ML estimates for possibly hypothetical materials (not calculations).

When a-SiYLaOxNy (Si:Y:La = 48:29:23, O:N = 84:16) is calculated with an ML model of a learned potential, the density is 4.4 g/cm³.

When amorphous Ga28As24Te48 is calculated with an ML model of a learned potential, the density is 5.1 g/cm³.

When a-Si₀.₁₂As₀.₈₈ is calculated with an ML model of a learned potential, the density is 4.3 g/cm³.

We ran an ML model of a learned potential on a-Ga₀.₀₈Si₀.₀₄Se₀.₄₆S₀.₄₂ and found that its density is 3.2 g/cm³.

When amorphous Si86Y14 oxide is calculated with an ML model of a learned potential, the density is 2.5 g/cm³.

We ran an ML model of a learned potential on a-Ge₀.₉₃Ti₀.₀₇O₂ and found that its density is 3.1 g/cm³.

When amorphous As16Sn4Te80 is calculated with an ML model of a learned potential, the density is 5.8 g/cm³.

When a-Al₀.₄Y₀.₃₈Si₀.₂₂O₁.₆₁ is calculated with an ML model of a learned potential, the density is 3.7 g/cm³.

We ran an ML model of a learned potential on a-Ge₀.₁₈Te₀.₂₈Se₀.₅₄ and found that its density is 4.5 g/cm³.

When amorphous Si34Sc32Ti22Y12 oxynitride with 26% N is calculated with an ML model of a learned potential, the density is 3.7 g/cm³.

When amorphous Sb68Ta32 oxynitride with 27% N is calculated with an ML model of a learned potential, the density is 5.9 g/cm³.

We ran an ML model of a learned potential on amorphous Mg52Sc40La8 oxide and found that its density is 3.8 g/cm³.

When a-Ge₀.₃₉Sb₀.₁Te₀.₅₁ is calculated with an ML model of a learned potential, the density is 5.6 g/cm³.

We ran an ML model of a learned potential on amorphous Sc61Sb39 oxynitride with 11% N and found that its density is 4.5 g/cm³.

We ran an ML model of a learned potential on a-Ga₀.₁₅Ge₀.₁₂Sb₀.₃Se₀.₄₃ and found that its density is 5.2 g/cm³.

When amorphous S57Ta28La15 oxide is calculated with an ML model of a learned potential, the density is 4.5 g/cm³.